Surrogate-model predictions (not calculations).

CoAl(110)/Y2Si2O7(111) (thortveitite structure) interface by ML-r2SCAN+rVV10 with HSE06 band edges -> electron barrier 2.35 eV